Rough figures, taken from calculations and perturbed at random

At the approximate hybrid DFT (HSE06) level, interstitial H in 4H-SiC [P63mc] shows a charge-state transition level (1+/1-) referenced to the VBM of 1.68 eV.
At the approximate hybrid DFT (HSE06) level, a defect pair of substitutional Ga and substitutional S in diamond cubic silicon shows a charge-state transition level (1+/0) referenced to the VBM of 1.11 eV.
According to approximate hybrid DFT (HSE06), a defect pair of a substitutional N impurity at the O site and a substitutional Si impurity at the Al site in theta-aluminium oxide [No. 12] has a charge-state transition level (1+/0) referenced to the VBM of 1.51 eV.
At the approximate hybrid DFT (HSE06) level, a defect pair of a vacant Hf site and a vacant O site in baddeleyite-type hafnium dioxide (remark: the host may rearrange around v_Hf–v_O(+2); a lower state of v_Hf–v_O(+2) may be missing; the host may rearrange around v_Hf(0)) shows a binding energy (> 0 is attractive) for Va_Hf^0 + Va_O^2+ ⇌ (Va_Hf-Va_O)^2+ of 0.75 eV.